Calculated results with some random noise added

When the Cd_Ga-V_Ga complex in wurtzite GaN (P63mc) is calculated with approximate HSE06 (remark: Cd_Ga–v_Ga can rearrange into a lower defect), the depth of the -2/-3 level below the CBM is 1 eV.